Estimates, from a fitted model

# ML-estimated phononic thermal conductivity [W/m·K]; ML-estimated highest zone-centre phonon frequency [cm⁻¹]; ML-estimated bulk modulus [GPa]; ML-estimated modulus of rigidity [gigapascals]; ML-estimated atomic volume Ω [Å^3]
Cu3P7Si = 5.6 530 90 55 16.96
CeRh4Sb12 (Im-3) = 2.4 230 90 52 23.7
As2K2MgTi = 2.0 340 33 18.2 25.7
thulium phosphide (TmP) = 13 240 100 66 21.8
MnPdTa = 7.7 270 180 75 15.26
TiTeO = 5.0 560 38 25.4 19.21
Ba3GaSb3 = 0.8 180 31 18.3 37.5
Mn0.8096Mg0.0704Co2.01Sb = 6.5 270 150 68 13.90
Hf4NbB0.75C4.25 = 27 790 230 179 12.42
GeHgO3 = 3.6 750 130 35.4 12.46
As2InRb3 = 0.64 200 18 8.6 37.3
Al2CaN2 = 19 710 140 102 12.71
PRu2Sn = 4.1 390 170 79 15.13
Cs3Ca2Zn4Sb5 = 0.9 220 27 17.5 31.5
CaPd = 3.8 160 62 22.4 21.8
Cu3Ge5P6 = 9 400 80 49.5 18.32
Ti0.95Hf0.05SeS = 1.6 360 42 25.0 20.6
Ca2.44Nd1.56Bi3 = 1.7 180 45 25.8 31.6
MoSnTe3 = 1.4 270 40 20.4 28.2
Sb4Si3Ir7 = 5.2 410 190 76 16.60
As2BaBe2 = 5.7 510 62 44.1 20.0
Bi2Tb2Yb = 2.4 160 57 29.7 30.2
ZrFe0.93Ir0.07Sb (F-43m, No. 216) = 4.9 270 130 65 18.64
Na0.01YInTeSe2 = 1.5 240 30 15.3 30.2
BiOPZn = 2.7 580 58 24.6 19.17
ZrCo0.94Ru0.06Sb = 10 250 140 81 18.56
As4Hf5 = 5.1 260 140 69 18.78
CoEr6S2 = 3.6 250 70 34.5 23.1
Na2S5Sn2 = 1.5 360 31 15.7 23.5
TiGeRh2 = 5.9 250 210 76 13.99
Pd5BaSe = 1.8 210 100 36.9 18.57
Pd0.995Ir0.005Ge2 (Pa-3, No. 205) = 2.9 220 120 30.7 16.99